Calculated results with some random noise added

Formula  Space group  Case  Method  -2/-3 level, VBM-referenced [eV]
monoclinic HfO2  P21/c  W-on-Hf substitution directly beside Sr substituting for Hf  approximate HSE06  5.67